{"formula": "FrMg4P3", "sg": "P4/mmm", "case": "P on Fr's site", "xc": "ML-r2SCAN+rVV10 with HSE06 band edges", "remark": "further charges may be stable", "transition level above valence band (+1/0) [eV]": 0.71}
{"formula": "Cs2Te3", "sg": "Cmc21", "case": "C on Te's site", "xc": "ML-HSE06", "remark": "further charges may be stable", "transition level above valence band (+1/0) [eV]": 0.50}